Calculated results with some random noise added

approximate HSE06 gives H at an interstitial site adjacent to an extra C atom between lattice sites in C [Fd-3m] a binding energy associated with C_i(0) + H_i(+1) → C_i–H_i(+1) of 3.62 eV. approximate HSE06 gives In replacing a Hf atom next to Ti at a Hf site in monoclinic HfO2 [P21/c] a binding energy (positive if they attract) (In_Hf(-1) + Ti_Hf(0) → In_Hf–Ti_Hf(-1)) of 0.25 eV. approximate HSE06 predicts that the H interstitial and one H atom in an interstitial position on neighbouring sites in wurtzite BeO [P63mc] has a reaction energy gain for H_i(-1) + H_i(-1) → H_i–H_i(-2) of -0.18 eV. approximate HSE06 predicts that Zn on Ga's site next to a vacancy of N in wurtzite GaN has a binding energy (positive if they attract) (Fermi level at the conduction band's bottom) of 0.77 eV. approximate HSE06 predicts that substitutional beryllium on the gallium sublattice paired with carbon in place of one arsenic atom in In0.5Ga0.5As, with In and Ga in alternate (001) planes (the real alloy is mostly random) has a pair binding energy (Be_Ga(-1) + C_As(-1) → Be_Ga–C_As(-2)) of -0.6 eV. approximate HSE06 gives sodium substituting for magnesium beside a Li_Mg substitution in rock-salt MgO a binding energy (positive if they attract) (Li_Mg(-1) + Na_Mg(-1) → Li_Mg–Na_Mg(-2)) of -0.57 eV. approximate HSE06 gives oxygen substituting for nitrogen paired with oxygen at a nitrogen site in β-Si3N4 (remark: the host may rearrange around O_N–O_N(-2); the host may rearrange around O_N(-1)) an association energy for O_N(-1) + O_N(-1) → O_N–O_N(-2) of 0.35 eV. approximate HSE06 gives the Sc_Zr-Si_Zr pair in monoclinic ZrO2 [P21/c] (remark: some electrons of Sc_Zr–Si_Zr(-2) may be the host's own) an energy gain upon Sc_Zr(-1) + Si_Zr(-1) → Sc_Zr–Si_Zr(-2) of -0.01 eV. approximate HSE06 predicts that the 1NN complex of Mg occupying one In site with P occupying one In site in zinc-blende InP [F-43m] has an association energy for Mg_In(-1) + P_In(0) → Mg_In–P_In(-1) of 0.02 eV. approximate HSE06 predicts that In substituting for Ga and the Ge-on-Ga substitution side by side in monoclinic Ga2O3 has a binding energy for all-neutral constituents of 0.21 eV. approximate HSE06 gives Y occupying one Zr site adjacent to an empty O lattice site in zircon (ZrSiO4) a complex binding energy, Y_Zr(-1) + v_O(0) → Y_Zr–v_O(-1) of 0.24 eV. approximate HSE06 gives a nearest-neighbor pair of a F interstitial and C substituting for Si in diamond cubic Si [Fd-3m] a neutral-state association energy of 0.85 eV. approximate HSE06 predicts that C on Ge's site next to C on Ge's site in diamond-cubic Ge has a binding energy for C_Ge(0) + C_Ge(0) → C_Ge–C_Ge(0) of -1.3 eV. approximate HSE06 gives F on the O sublattice and the C-on-Al substitution on neighbouring sites in α-Al2O3 (remark: C_Al–F_O(-4) can rearrange into a lower defect; C_Al–F_O(-4) has rearranged away from the named sites; C_Al–F_O(-4) may not be converged; C_Al–F_O can rearrange into a lower defect; the host may rearrange around C_Al(-3)) a charge-conserving binding energy for C_Al(-3) + F_O(-1) → C_Al–F_O(-4) of 5.5 eV. approximate HSE06 predicts that the N_O-Sr_Hf complex in Hf0.5Zr0.5O2 in hafnia's polar orthorhombic form, with Hf and Zr in alternate (001) planes (remark: the host may rearrange around N_O–Sr_Hf(+6); N_O–Sr_Hf(+6) may not be converged; the host may rearrange around N_O(+5); N_O(+5) may not be converged; the host may rearrange around Sr_Hf(+1)) has a binding energy (positive if they attract) (N_O(+5) + Sr_Hf(+1) → N_O–Sr_Hf(+6)) of 0.55 eV. approximate HSE06 predicts that As substituting for Ga adjacent to substitutional Cu on the Ga site in zinc-blende GaAs [F-43m] has a complex binding energy, As_Ga(+2) + Cu_Ga(-1) → As_Ga–Cu_Ga(+1) of 0.6 eV. approximate HSE06 predicts that a nearest-neighbor pair of C at a Si site and an Al atom occupying a Si site in 4H-SiC has a binding energy (positive if they attract) (Al_Si(0) + C_Si(0) → Al_Si–C_Si(0)) of 0.1 eV. approximate HSE06 predicts that Al on Y's site next to Ca on Y's site in bixbyite Y2O3 has a reaction energy gain for Al_Y(+1) + Ca_Y(-1) → Al_Y–Ca_Y(0) of 0.71 eV. approximate HSE06 predicts that N on P's site next to S on P's site in zinc-blende GaP (remark: the host may rearrange around N_P–S_P(-1)) has a binding energy of the complex formed via N_P(0) + S_P(+1) + 2 e⁻ → N_P–S_P(-1) of 0.67 eV. approximate HSE06 predicts that a complex of Cl replacing a S atom and a vacant W site in 2H-WS2 [P63/mmc] has a neutral-state association energy of 2.48 eV. approximate HSE06 gives the F_O-N_O complex in crystalline InGaZnO4, with Ga and Zn ordered in rows a binding energy in the neutral charge state of 1.58 eV. approximate HSE06 predicts that C on N's site next to a vacancy of Al in wurtzite AlN [P63mc] (remark: C_N–v_Al(-4) may not be converged; C_N–v_Al can rearrange into a lower defect; v_Al can rearrange into a lower defect) has a binding energy (attraction positive) for C_N(-1) + v_Al(-3) → C_N–v_Al(-4) of -2.14 eV. approximate HSE06 predicts that the C_Si-C_Si complex in α-quartz SiO2 (remark: C_Si–C_Si(0) may not be converged) has a neutral binding energy of -1.32 eV. approximate HSE06 predicts that the first-neighbour pair formed by O at a site normally held by N and B occupying one N site in bulk hexagonal BN has an energy lowering upon pairing, B_N(-1) + O_N(+1) → B_N–O_N(0) of 1.38 eV. approximate HSE06 predicts that phosphorus substituting for silicon paired with a missing oxygen atom in HfSiO4 [I41/amd] has a reaction energy gain for P_Si(+1) + v_O(0) → P_Si–v_O(+1) of 0.37 eV. approximate HSE06 gives Si replacing a Ge atom beside substitutional F on the O sublattice in α-quartz GeO2 [P3121] a binding energy (positive if they attract) (Fermi level at mid-gap) of 0.3 eV. approximate HSE06 gives Ge substituting for La in the first coordination shell of the V_O defect in hexagonal La2O3 [P-3m1] a binding energy (positive if they attract) (Fermi level at the host's own trapped hole's level) of 0.39 eV. approximate HSE06 predicts that substitutional Al on the Ti site directly beside one Sc atom in place of a host Ti atom in antiferrodistortive SrTiO3 (remark: sensitive to the host's soft mode; the perfect host can distort, which the reference lacks) has a complex binding energy with E_F at mid-gap of -0.44 eV. approximate HSE06 predicts that the Cl_O-Mg_Cu pair in cuprite Cu2O (remark: Cl_O–Mg_Cu can rearrange into a lower defect) has a binding energy (positive if they attract) (Cl_O(0) + Mg_Cu(+1) → Cl_O–Mg_Cu(+1)) of 0.5 eV.